Estimates from a network trained on simulations for possibly hypothetical materials (not simulated directly)

Calculations on SrBLa (space group P3m1) with ML-DFT (r2SCAN) yield a luminous transmittance T_lum for a 10 nm thin film of 42.7 %.
With ML-DFT (r2SCAN), we obtain for NiLi2V8 (space group Immm) a luminous transmittance T_lum for a 10 nm thin film of 17.4 %.
Calculations on CoGeTeS (space group P3c1) with ML-r2SCAN+rVV10 yield a luminous transmittance T_lum for a 10 nm thin film of 31.3 %.
With ML-DFT (r2SCAN), we obtain for Pt3NiFe7Al23 (space group Cmcm) a luminous transmittance T_lum for a 10 nm thin film of 23.3 %.
With ML-DFT (r2SCAN), we obtain for Sc4Pd5La2 (space group Fmmm) a luminous transmittance T_lum for a 10 nm thin film of 38.5 %.
With ML-DFT (r2SCAN), we obtain for Ir2Ag9Fe2Y8La3 (space group Pm) a luminous transmittance T_lum for a 10 nm thin film of 31.5 %.
Calculations on NiCuIn (space group P63/mmc) with ML-DFT (r2SCAN) yield a luminous transmittance T_lum for a 10 nm thin film of 33.2 %.
Calculations on In5Ir2La4 (space group P2/m) with ML-DFT (r2SCAN) yield a luminous transmittance T_lum for a 10 nm thin film of 30.1 %.
With ML-DFT (r2SCAN), we obtain for Sr2PdPt4Ni3 (space group P-4m2) a luminous transmittance T_lum for a 10 nm thin film of 25.7 %.
With ML-DFT (r2SCAN), we obtain for Sn2Zn6Mg4Ca5 (space group Pmmm) a luminous transmittance T_lum for a 10 nm thin film of 27.1 %.
Calculations on Ag2RhFe3 (space group Cmmm) with ML-DFT (r2SCAN) yield a luminous transmittance T_lum for a 10 nm thin film of 26.8 %.
Calculations on SrNi6Sb2 (space group P4/mmm) with ML-DFT (r2SCAN) yield a luminous transmittance T_lum for a 10 nm thin film of 34.9 %.
Calculations on V2IrC (space group R3m) with ML-DFT (r2SCAN) yield a luminous transmittance T_lum for a 10 nm thin film of 10.8 %.
With ML-DFT (r2SCAN), we obtain for Ta4C2SbAs (space group P-6m2) a luminous transmittance T_lum for a 10 nm thin film of 22.8 %.
With ML-DFT (r2SCAN), we obtain for Co3La2Te (space group Pmm2) a luminous transmittance T_lum for a 10 nm thin film of 25.0 %.
Calculations on Al3Ga2Ba3 (space group Cmcm) with ML-DFT (r2SCAN) yield a luminous transmittance T_lum for a 10 nm thin film of 23.7 %.
Calculations on Ag3PdSr2Sb4 (space group P-4m2) with ML-r2SCAN+rVV10 yield a luminous transmittance T_lum for a 10 nm thin film of 44.1 %.
With ML-DFT (r2SCAN), we obtain for Hf2ScCu4Si4 (space group P-1) a luminous transmittance T_lum for a 10 nm thin film of 21.6 %.
Calculations on Ca3Ni2Pd4 (space group C2/m) with ML-DFT (r2SCAN) yield a luminous transmittance T_lum for a 10 nm thin film of 30.0 %.
With ML-DFT (r2SCAN), we obtain for Ga2Rh9Ir (space group P4/mmm) a luminous transmittance T_lum for a 10 nm thin film of 12.0 %.
Calculations on RhMg2Y (space group Cmcm) with ML-DFT (r2SCAN) yield a luminous transmittance T_lum for a 10 nm thin film of 30.2 %.
With ML-DFT (r2SCAN), we obtain for Sc5PAs4 (space group I4/m) a luminous transmittance T_lum for a 10 nm thin film of 31.6 %.
Calculations on Zr3PdNi2Zn2In (space group Amm2) with ML-DFT (r2SCAN) yield a luminous transmittance T_lum for a 10 nm thin film of 16.5 %.
With ML-DFT (r2SCAN), we obtain for Al2Gd (space group Fm-3m) a luminous transmittance T_lum for a 10 nm thin film of 18.8 %.
Calculations on Ta5PdCa2 (space group Cmcm) with ML-DFT (r2SCAN) yield a luminous transmittance T_lum for a 10 nm thin film of 26.0 %.
With ML-DFT (r2SCAN), we obtain for Pd3Ni4Co2Nb4Mg2 (space group Cmm2) a luminous transmittance T_lum for a 10 nm thin film of 15.6 %.
With ML-DFT (r2SCAN), we obtain for Pd2CaK2 (space group Immm) a luminous transmittance T_lum for a 10 nm thin film of 47.2 %.
With ML-DFT (r2SCAN), we obtain for Ni4Co3 (space group Immm) a luminous transmittance T_lum for a 10 nm thin film of 18.5 %.
With ML-DFT (r2SCAN), we obtain for Zn3Rh4Si (space group I4/mmm) a luminous transmittance T_lum for a 10 nm thin film of 26.7 %.
Calculations on CoZn3Ga4 (space group C2/m) with ML-DFT (r2SCAN) yield a luminous transmittance T_lum for a 10 nm thin film of 11.8 %.
With ML-DFT (r2SCAN), we obtain for CdPtCa2 (space group Amm2) a luminous transmittance T_lum for a 10 nm thin film of 39.3 %.
Calculations on ZrRu4Si2Ge4 (space group I-42m) with ML-DFT (r2SCAN) yield a luminous transmittance T_lum for a 10 nm thin film of 21.3 %.